compound; space group; functional; IP [eV]
Y2SnTe4(10-17) slab; R-3m; ML-r²SCAN+rVV10; 5.05
Mg2ZnS3(13-3) slab; Cc; ML-r²SCAN+rVV10; 6.62